Properties predicted by machine learning for real and hypothetical materials

Cs<sub>2</sub>ZnTe<sub>2</sub> (space group P4<sub>2</sub>/mcm) | ML-r2SCAN+rVV10 | bulk modulus 16.3 GPa